Estimated by a model fitted to DFT

{"compound": "4H-SiC", "system": "nearest-neighbor pair of a N atom at an interstitial site and B substituting for C", "method": "ML-HSE06", "remark": "shallow levels aren't counted", "thermodynamic -1/-2 level above the valence band [eV]": 2.86}
{"compound": "wurtzite AlN", "system": "Sc_Al-Sr_Al complex", "method": "estimated HSE06", "remark": "shallow levels aren't counted", "ε(+1/0) above the valence band maximum [eV]": 0.76}
{"compound": "monoclinic HfO2", "system": "single Nb atom replacing Hf and Nb at a site normally held by Hf side by side", "method": "ML-HSE06", "remark": "shallow levels aren't counted", "ε(+2/+1) referenced to the valence band edge [eV]": 3.51}
{"compound": "zincite (ZnO)", "system": "complex of Mo in place of one Zn atom and Na substituting for Zn", "method": "ML-HSE06", "remark": "shallow levels aren't counted", "+2/+1 level, VBM-referenced [eV]": 1.28}
{"compound": "diamond", "system": "O occupying one C site with the N interstitial as its nearest neighbour", "method": "ML-predicted HSE06", "remark": "shallow levels aren't counted", "transition level for +1/0 relative to the VBM [eV]": 1.8}
{"compound": "silicon", "system": "extra, interstitial manganese atom beside substitutional germanium on the silicon sublattice", "method": "estimated HSE06", "remark": "shallow levels aren't counted", "transition level above valence band (+1/0) [eV]": 1}
{"compound": "α-quartz GeO2", "space_group": "P3121", "system": "S on O's site next to S on O's site", "method": "ML-predicted HSE06", "remark": "shallow levels aren't counted", "ε(+1/0) referenced to the valence band edge [eV]": 2.26}
{"compound": "α-quartz SiO2", "system": "Be at a site normally held by Si with Sr on the Si sublattice as its nearest neighbour", "method": "surrogate HSE06", "remark": "shallow levels aren't counted", "transition level above valence band (+2/+1) [eV]": 0.38}
{"compound": "HfZrO4", "space_group": "Pc", "system": "vacancy left by a missing Zr atom next to one Ta atom in place of a host Zr atom, an ordered alloy", "method": "surrogate HSE06", "remark": "shallow levels aren't counted", "ε(-3/-4) referenced to the valence band edge [eV]": 5.33}
{"compound": "crystalline InGaZnO4, with Ga and Zn ordered in rows", "system": "Be on In's site next to Sr on Ga's site", "method": "ML-HSE06", "remark": "shallow levels aren't counted", "transition level above valence band (-1/-2) [eV]": 1.48}
{"compound": "wurtzite GaN", "space_group": "P63mc", "system": "Cl at a site normally held by N with As on the N sublattice as its nearest neighbour", "method": "ML-predicted HSE06", "remark": "shallow levels aren't counted", "+2/0 ionization level above the VBM [eV]": 2.99}
{"compound": "c-In2O3", "system": "Ca_In-Co_i pair", "method": "surrogate HSE06", "remark": "shallow levels aren't counted", "+1/0 level, VBM-referenced [eV]": 2.42}
{"compound": "A-La2O3", "system": "As_O-Ni_i complex", "method": "ML-estimated HSE06", "remark": "shallow levels aren't counted", "thermodynamic charge transition level (-1/-3) from the valence band [eV]": 5.11}
{"compound": "monoclinic ZrO2", "space_group": "P21/c, monoclinic", "system": "complex formed by substitutional Nb on the Zr site and vanadium at an interstitial site", "method": "ML-predicted HSE", "remark": "shallow levels aren't counted", "(4+/3+) charge transition level above the VBM [eV]": 2.2}
{"compound": "α-Al2O3", "space_group": "R-3c", "system": "Fe-on-Al substitution in the first coordination shell of one Li atom in place of a host Al atom", "method": "estimated HSE06", "remark": "shallow levels aren't counted", "position of the -2/-3 level above the VBM [eV]": 5.35}
{"compound": "bulk 2H-MoS2", "system": "O substituting for S as a nearest neighbour of a single Be atom replacing Mo", "method": "estimated HSE06", "remark": "shallow levels aren't counted", "ε(-2/-3) above the valence band maximum [eV]": 1.12}
{"compound": "β-Si3N4", "system": "La_Si-Zr_Si pair", "method": "ML-HSE06", "remark": "shallow levels aren't counted", "E(+1/0) − E_VBM [eV]": 0.66}
{"compound": "beta-Ga2O3", "space_group": "C2/m", "system": "nearest-neighbour configuration of the Na interstitial and a single S atom replacing O", "method": "ML-HSE06", "remark": "shallow levels aren't counted", "(+5/+3) level measured from the valence band maximum [eV]": 0.88}
{"compound": "cubic BN", "system": "C_B substitutional defect adjacent to one Sn atom in place of a host B atom", "method": "surrogate HSE06", "remark": "shallow levels aren't counted", "0/-2 level, VBM-referenced [eV]": 5.53}
{"compound": "bulk 2H-WSe2", "system": "nearest-neighbor pair of Li on the W site and F substituting for Se", "method": "ML-estimated HSE06", "remark": "shallow levels aren't counted", "0/-1 level relative to the VBM [eV]": 0.43}
{"compound": "zinc-blende SiGe", "space_group": "F-43m", "system": "one S atom in place of a host Ge atom and the As-on-Ge substitution on neighbouring sites, an ordered alloy", "method": "ML-estimated HSE06", "remark": "shallow levels aren't counted", "+1/0 level relative to the VBM [eV]": 1.04}